Properties predicted by machine learning (not simulated directly):

When the PtTe/InP (100) interface is calculated with ML-r²SCAN, the interface energy is 0.5 J/m².
When an In3NiTi2(10-10) slab in P63/mmc, No. 194 is calculated with ML-RPBE, the adsorption energy of H by RPBE is -0.6 eV.
We ran ML-r2SCAN+U and HSE06 on F6K2LiYb in Fm-3m, No. 225 and found that its static dielectric constant is 10.
We ran ML-r²SCAN on the (210) surface of HfPt2Zn in Fm-3m and found that its work function is 4.3 eV.
We ran ML-HSE on Sr2SiTeS5 in Cmc21 and found that its estimated band gap is 0.4 eV.
When a-ZrO2 covered by crystalline Al, interfacial oxygen 7 nm⁻² is calculated with ML-r²SCAN (remark: a learned potential made the glass), the unrelaxed work of separation is 3.6 J/m².
We ran ML-HSE on Ga substituting for Sm in SmPO4 (samarium phosphate) in I41/amd, No. 141 (remark: further charges may be stable; 4f levels left out) and found that its transition level above valence band (+1/0) is 0.5 eV.
We ran ML-HSE06 on a learned potential's paths on Sr vacancy hopping in Mg5O6Sr in C2/m, No. 12 (ion charge: 2, path: the easiest) and found that its migration barrier is 1.0 eV.
We ran ML-r²SCAN on Mg4Nb3YZn8Zr2 in F-43m, No. 216 and found that its estimated band gap is 0.0 eV.
When amorphous SiO2/HfO2 with an oxide layer of 75% Al and 25% In is calculated with ML-r²SCAN (remark: a learned potential made the glass; this method failed a lab check; the HfO2 is largely crystalline), the threshold shift is 0.09 V.
We ran ML-r²SCAN on O3YZr in C2, No. 5 and found that its bulk modulus is 168 GPa.
We ran ML-r2SCAN+rVV10 on a neutral Se vacancy in K6MgP2Se in R-3m, No. 166 (Se-rich conditions) and found that its formation energy is 4.5 eV.
When the (001) surface of VTe2O6 in C2/m (from the bulk band edges) is calculated with ML-r2SCAN+U, the ionization potential is 5.0 eV.
When an ordered In0.2Al0.8Sb(110) slab in Imm2, No. 44 (from the bulk band edges) is calculated with ML-HSE, the ionization potential is 5.0 eV.
When Cl substituting for S in IrPS in P213, No. 198 (at the defect's most favorable μ limit) is calculated with ML-r2SCAN with HSE06 band edges (remark: further charges may be stable), the formation energy with Fermi level in mid gap is 1.4 eV.
When a neutral N vacancy in BHf5N3 in Cm, No. 8 (N-rich conditions) is calculated with ML-r²SCAN, the formation energy is 3.9 eV.